Estimated by a model fitted to DFT

Hf2N2S (0001) deposited on MgGeAs2 (100) by ML-estimated r2SCAN+rVV10 => interfacial work of separation 0.93 J/m²
K2S (110) deposited on Sr2SnS4 (100) by ML-estimated r2SCAN+rVV10 => interfacial work of separation 0.57 J/m²
Fm-3m Co2MnAl(110) on Im-3m Mo(111) by ML-estimated r2SCAN+rVV10 => interfacial work of separation 4.34 J/m²
SnS (100) deposited on Si2N2O (110) by ML-estimated r2SCAN+rVV10 => interfacial work of separation 0.8 J/m²
Ti2C (100) deposited on SrMg (100) by ML-estimated r2SCAN+rVV10 => interfacial work of separation 1.87 J/m²
IrSi (011) deposited on HoTe (100) by ML-estimated r2SCAN+rVV10 => interfacial work of separation 1.83 J/m²
Pnma PdGe(111) on P6/mmm YSi2(11-20) by ML-estimated r2SCAN+rVV10 => interfacial work of separation 2.1 J/m²
TaB2 (0001) deposited on YCu5 (10-10) by ML-estimated r2SCAN+rVV10 => interfacial work of separation 3.62 J/m²
hexagonal YSi2 (10-10) deposited on orthorhombic SrZrO3 (001) by ML-estimated r2SCAN+rVV10 (remark: this method failed a lab check: work of separation) => interfacial work of separation 1.18 J/m²
GaP (110) deposited on BaB2Se6 (001) by ML-estimated r2SCAN+rVV10 => interfacial work of separation 0.29 J/m²
CuSe2 (010) deposited on Fe2O3 (01-12) by ML-estimated r2SCAN+rVV10 (remark: this method failed a lab check: work of separation) => interfacial work of separation 0.63 J/m²
LuN (100) deposited on BP (110) by ML-estimated r2SCAN+rVV10 => interfacial work of separation 0.93 J/m²
Ti3Al (10-10) deposited on LaCd (111) by ML-estimated r2SCAN+rVV10 => interfacial work of separation 2.62 J/m²
SrSn (010) deposited on YIr2 (111) by ML-estimated r2SCAN+rVV10 => interfacial work of separation 2.23 J/m²
Au (111) deposited on PrB6 (111) by ML-estimated r2SCAN+rVV10 => interfacial work of separation 1.85 J/m²
CuAu3 (111) deposited on TaTe2 (20-1) by ML-estimated r2SCAN+rVV10 => interfacial work of separation 0.85 J/m²
Cr (110) deposited on AgGaSe2 (103) by ML-estimated r2SCAN+rVV10 (remark: this method failed a lab check: work of separation) => interfacial work of separation 2.38 J/m²
Ir (111) deposited on KYS2 (10-14) by ML-estimated r2SCAN+rVV10 (remark: this method failed a lab check: work of separation) => interfacial work of separation 1.44 J/m²
ZrGe (010) deposited on PtSi (011) by ML-estimated r2SCAN+rVV10 => interfacial work of separation 2.8 J/m²
SrS (100) deposited on NbFeSb (110) by ML-estimated r2SCAN+rVV10 => interfacial work of separation 0.83 J/m²
LiI (111) deposited on KSmS2 (0001) by ML-estimated r2SCAN+rVV10 => interfacial work of separation 0.67 J/m²
Mg (0001) coating on rock salt-structured NbC (110) by ML-estimated r2SCAN+rVV10 (remark: this method has passed no lab check, and failed one on pairs that react) => interfacial work of separation 2.84 J/m²
hexagonal NbN (10-11) deposited on Sm (0001) by ML-estimated r2SCAN+rVV10 => interfacial work of separation 3.08 J/m²
Pnma CoB(210) on P63/mmc MgMoN2(10-10) by ML-estimated r2SCAN+rVV10 (remark: this method failed a lab check: work of separation) => interfacial work of separation 2.01 J/m²